| Formula | Symmetry | Functional | Result |
|---|---|---|---|
| Y2RaBaTe4F2 | P312 | ML-r2SCAN and r2SCAN+rVV10 | high-frequency dielectric constant 5.66 |
| Lu2Ca3O6 | I4/mmm | ML-DFT-r2SCAN | optical dielectric constant calculated with r2SCAN 3.68 |
| LaOBr | P4/nmm | ML-DFT-HSE06 | high-frequency dielectric constant 4.12 |
| VMg2BiO6 | Pnma | ML-DFT-r2SCAN | optical dielectric constant calculated with r2SCAN 3.81 |
| WTaNaO6 | R3 | ML-DFT-r2SCAN | high-frequency dielectric constant 4.81 |
| Sr2VO4F | P-1 | ML-DFT-r2SCAN | high-frequency dielectric constant 2.99 |
| RbNaCoMnSe3 | C2/m | ML-r2SCAN and r2SCAN+rVV10 | high-frequency dielectric constant 5.25 |
| MgHgTe2 | I-42d | ML-DFT-PBEsol | high-frequency dielectric constant 8.3 |
| ZnAgBaO3 | Cmc21 | ML-DFT-HSE06 | high-frequency dielectric constant 5.65 |
| C14H14CoN2O8 | P-1 | ML-DFT-HSE06 | high-frequency dielectric constant 2.89 |
| Pa2Mg5Ca5N10 | R-3 | ML-r2SCANh | high-frequency dielectric constant 5.48 |
| B2SiO5 | Cmc21 | ML-DFT-r2SCAN | high-frequency dielectric constant 2.75 |